Machine-learning estimates, not calculations

1. GaN, lithium–nitrogen defect pair (Li_Ga–N_i): ML-predicted HSE06 (remark: shallow levels aren't counted) acceptor ionization energy (0/-) 1.58 eV
2. α-quartz GeO2 (No. 152), lithium–vacancy defect pair (Li_Ge–Vac_O): ML-estimated HSE06 (remark: shallow levels aren't counted) charge-state transition level (2+/+) referenced to the VBM 0.46 eV
3. GaSb, arsenic–zinc defect pair (As_Ga–Zn_Ga): surrogate HSE06 (remark: shallow levels aren't counted) acceptor ionization energy (0/-) 0.61 eV
4. Si, carbon–chlorine defect pair (C_i–Cl_i): ML-predicted HSE06 (remark: shallow levels aren't counted) charge-state transition level (+/0) referenced to the VBM 0.46 eV
5. 4H-SiC, beryllium–nitrogen defect pair (Be_Si–N_Si): ML-predicted HSE06 (remark: shallow levels aren't counted) acceptor ionization energy (0/-) 0.69 eV
6. beta-Si3N4 (No. 176), iodine–zinc defect pair (I_N–Zn_Si): ML-HSE06 (remark: shallow levels aren't counted) charge-state transition level (2+/+) referenced to the VBM 0.36 eV
7. monoclinic ZrO2, sulfur–scandium defect pair (S_O–Sc_Zr): ML-predicted HSE06 (remark: shallow levels aren't counted) charge-state transition level (5+/3+) referenced to the VBM 1.18 eV
8. cuprite Cu2O, chromium–hydrogen defect pair (Cr_i–H_i): ML-predicted HSE06 (remark: shallow levels aren't counted) charge-state transition level (+/0) referenced to the VBM 1.62 eV
9. GaAs, beryllium–chlorine defect pair (Be_Ga–Cl_i): ML-HSE06 (remark: shallow levels aren't counted) acceptor ionization energy (0/-) 1.09 eV
10. monoclinic HfO2, complex formed by potassium in an interstitial position and vanadium in an interstitial position: surrogate HSE06 (remark: shallow levels aren't counted) acceptor ionization energy (0/-) 5.22 eV
11. wurtzite AlN (P63mc), As on N's site next to Be on Al's site: estimated HSE06 (remark: shallow levels aren't counted) charge-state transition level (2+/+) referenced to the VBM 0.98 eV
12. rutile (TiO2), barium–carbon defect pair (Ba_Ti–C_Ti): ML-HSE06 (remark: shallow levels aren't counted) charge-state transition level (+/0) referenced to the VBM 0.44 eV
13. alpha-Al2O3 (R-3c), Hf on Al's site next to Y on Al's site: ML-estimated HSE06 (remark: shallow levels aren't counted) acceptor ionization energy (0/-) 7.06 eV
14. rhombohedral LaAlO3, calcium–sulfur defect pair (Ca_La–S_O): ML-HSE06 (remark: shallow levels aren't counted) charge-state transition level (3+/+) referenced to the VBM 1.33 eV
15. α-quartz SiO2 (P3221), Mg on Si's site next to Na on Si's site: ML-estimated HSE06 (remark: shallow levels aren't counted) acceptor ionization energy (0/-) 2.11 eV
16. monoclinic Ga2O3, zirconium–copper defect pair (Zr_Ga–Cu_i): ML-predicted HSE06 (remark: shallow levels aren't counted) charge-state transition level (2+/0) referenced to the VBM 3.59 eV
17. CaF2 (Fm-3m), Hf on Ca's site next to Re on Ca's site: ML-estimated HSE06 (remark: shallow levels aren't counted) charge-state transition level (5+/4+) referenced to the VBM 2.13 eV
18. hexagonal La2O3 (No. 164), arsenic–magnesium defect pair (As_O–Mg_La): ML-HSE06 (remark: shallow levels aren't counted) charge-state transition level (4+/2+) referenced to the VBM 2.05 eV
19. InGaZnO4 (No. 10), zinc–cobalt defect pair (Zn_O–Co_i), modeled as an ordered alloy: estimated HSE06 (remark: shallow levels aren't counted) charge-state transition level (+/0) referenced to the VBM 2.09 eV
20. Si2N2O (No. 36), carbon–zinc defect pair (C_Si–Zn_Si): ML-estimated HSE06 (remark: shallow levels aren't counted) charge-state transition level (-/2-) referenced to the VBM 2.38 eV
21. ZnTe, carbon–zinc defect pair (C_Te–Zn_Te): surrogate HSE06 (remark: shallow levels aren't counted) charge-state transition level (2+/0) referenced to the VBM 0.02 eV
22. bixbyite In2O3, magnesium–yttrium defect pair (Mg_In–Y_In): surrogate HSE06 (remark: shallow levels aren't counted) acceptor ionization energy (0/-) 0.83 eV
23. CuAu-I ordered InGaAs2 (P-4m2), Be on Ga's site next to Cd on Ga's site, an ordered alloy: ML-estimated HSE06 (remark: shallow levels aren't counted) charge-state transition level (-/2-) referenced to the VBM 0.21 eV
24. ZnSe, nitrogen–iron defect pair (N_Se–Fe_i): ML-HSE06 (remark: shallow levels aren't counted) acceptor ionization energy (0/-) 2.13 eV